Properties predicted by machine learning for real and hypothetical materials.

[ML-r²SCAN+rVV10] Pt3Sn(111) on Ti-ended Ti2AlC(0001) (211 MAX structure) (remark: this method failed a lab check): W_sep = 5.15 J m-2
[ML-r²SCAN+rVV10] NbSi2 (0001) with a Pd (001) overlayer (remark: this method failed a lab check): W_sep = 4.84 J m-2
[ML-r²SCAN+rVV10] VN (001) with a Hf (0001) overlayer (remark: this method failed a lab check): W_sep = 3.32 J m-2
[ML-r²SCAN+rVV10] Pt2Si (112) with a Cd (0001) overlayer (remark: this method failed a lab check): W_sep = 1.87 J m-2